Surrogate-model predictions

Task: estimate the estimated HSE06 result for Cd in place of one Zr atom next to a H_i interstitial in monoclinic ZrO2 (remark: shallow levels aren't counted).
Answer: +1/0 thermodynamic level (from VBM) 0.93 eV

Q: What does estimated HSE06 give for a nearest-neighbor pair of a Cu interstitial and interstitial Be in beta-Ga2O3 (C2/m) (remark: shallow levels aren't counted)?
A: The CBM-referenced depth of ε(+3/+1) is 0.95 eV.

Q: What does ML-predicted HSE06 give for the 1NN complex of a single Sc atom replacing Hf with a single N interstitial in m-HfO2 (remark: shallow levels aren't counted)?
A: The energy of the -2/-4 transition above the valence band top is 3.94 eV.

Task: estimate the surrogate HSE06 result for the Y_Ga substitutional defect and a single F atom replacing N on neighbouring sites in wurtzite GaN (P63mc) (remark: shallow levels aren't counted).
Answer: position of the +2/0 level above the VBM 2.54 eV

Task: estimate the ML-predicted HSE06 result for a complex of gallium at an aluminum site and a La_Al substitution in θ-Al2O3.
Answer: binding energy with the Fermi level at the valence band's top 0.04 eV

Task: estimate the ML-HSE06 result for Lu migration by the vacancy mechanism in SiC (F-43m) (3C, on C's site, paired with a vacancy of C, charge -2).
Answer: migration barrier 4.89 eV

Task: estimate the ML-estimated HSE06 result for C on Si's site next to interstitial Mn in c-Si.
Answer: complex binding energy for total charge 0 0.19 eV